Surrogate-model predictions

Formula & Functional & Remark & Work of separation [J/m²] \\
\hline
hexagonal LaCu$_2$(0001) on a trigonal Er$_2$O$_2$Se(0001) substrate & estimated r²SCAN+rVV10 & this method failed a lab check: work of separation & 1.52 \\
tetragonal Mo$_5$Ge$_3$(101) on a L12 CuAu$_3$(111) substrate & estimated r²SCAN+rVV10 & - & 2.75 \\
tetragonal MoO$_2$(100) on a trigonal Ti$_3$O(10$\bar{1}$0) substrate & estimated r²SCAN+rVV10 & - & 3.38 \\
R-3m CuGaO2(01-12) on I4/mcm Ba3TiS5(001) & estimated r²SCAN+rVV10 & - & 0.97 \\
hexagonal Zn(0001) on a rhombohedral InF$_3$(0001) substrate & estimated r²SCAN+rVV10 & this method failed a lab check: work of separation & 0.69 \\
tetragonal PbTiO$_3$(100) on a cubic CaO(100) substrate & estimated r²SCAN+rVV10 & - & 1.08 \\
bcc Cs(110) on a hexagonal Na$_3$P(10$\bar{1}$0) substrate & estimated r²SCAN+rVV10 & this method failed a lab check: work of separation & 0.18 \\
hexagonal AlB$_2$(10$\bar{1}$2) on a cubic CdS(100) substrate & estimated r²SCAN+rVV10 & this method failed a lab check: work of separation & 1.73 \\
AlB2-type YbSi$_2$(10$\bar{1}$1) on a monoclinic Pd$_5$B$_2$(201) substrate & estimated r²SCAN+rVV10 & - & 2.75 \\
L21 Co$_2$FeAl(111) on a monoclinic TiS$_3$(10$\bar{1}$) substrate & estimated r²SCAN+rVV10 & this method failed a lab check: work of separation & 2.76 \\
hexagonal SrPd$_5$(10$\bar{1}$0) on a SnSe(100) [Pnma] substrate & estimated r²SCAN+rVV10 & this method failed a lab check: work of separation & 1.9 \\
rock-salt ThP(100) on an orthorhombic Ta$_5$B$_6$(111) substrate & estimated r²SCAN+rVV10 & - & 2.6 \\
R-3m PtCoO2(0001) on Pnna GeAsSe(001) & estimated r²SCAN+rVV10 & this method failed a lab check: work of separation & 2.69 \\
half-Heusler ThNiSn(100) on a tetragonal Bi$_2$OS$_2$(001) substrate & estimated r²SCAN+rVV10 & - & 1.66 \\
tetragonal BaNb$_4$O$_6$(001) on a body-centered tetragonal In(110) substrate & estimated r²SCAN+rVV10 & - & 0.83 \\
MAX-phase Ti$_2$AlN(0001) on a monoclinic MgGeO$_3$(110) substrate & estimated r²SCAN+rVV10 & this method failed a lab check: work of separation & 3.2 \\
hexagonal CdS(10$\bar{1}$0) on a rhombohedral SrNiF$_6$(11$\bar{2}$0) substrate & estimated r²SCAN+rVV10 & - & 0.63 \\
FeB-type ZrGe(001) on a cubic Li$_2$Te(111) substrate & estimated r²SCAN+rVV10 & this method failed a lab check: work of separation & 0.81 \\
cubic CsCl(100) on a tetragonal BaWO$_4$(001) substrate & estimated r²SCAN+rVV10 & - & 0.51 \\
bcc Ta(111) on a cubic CsF(100) substrate & estimated r²SCAN+rVV10 & this method failed a lab check: work of separation & 1.03 \\
antifluorite Ir$_2$P(110) on a cubic LaRh$_2$(110) substrate & estimated r²SCAN+rVV10 & - & 3.77 \\
P-6m2 WN(0001) on Cmcm YGe3(001) & estimated r²SCAN+rVV10 & - & 3.92 \\
P-62m TaN(11-20) on Pm-3m VIr3(110) & estimated r²SCAN+rVV10 & - & 3.25 \\
P4/mbm Ta3B2(100) on P42/mnm SnO2(100) & estimated r²SCAN+rVV10 & this method failed a lab check: work of separation & 3.88 \\
Pm-3m RuAl(100) on Fd-3m MgIn2S4(100) & estimated r²SCAN+rVV10 & this method failed a lab check: work of separation & 2.93 \\
L12 NbRh$_3$(110) on a CrB-type TaB(010) substrate & estimated r²SCAN+rVV10 & - & 5.77 \\
Im-3m Ra(110) on Im-3m W(110) & estimated r²SCAN+rVV10 & - & 1.92 \\
tetragonal Ni$_3$P(110) on a rhombohedral Ti$_2$O$_3$(0001) substrate & estimated r²SCAN+rVV10 & - & 2.12 \\
Bi(0001) on Ti-ended Ti5Si3(0001) (Mn5Si3 structure) & estimated r²SCAN+rVV10 & this method has passed no lab check, and failed one on pairs that react & 2 \\
orthorhombic Ag$_3$Sn(100) on a zircon-type GdVO$_4$(100) substrate & estimated r²SCAN+rVV10 & this method failed a lab check: work of separation & 0.61 \\
bcc W(111) on a trigonal AgScSe$_2$(0001) substrate & estimated r²SCAN+rVV10 & this method failed a lab check: work of separation & 2.14 \\
WC-type ZrTe(10$\bar{1}$0) on a cubic LiCl(100) substrate & estimated r²SCAN+rVV10 & this method failed a lab check: work of separation & 0.21 \\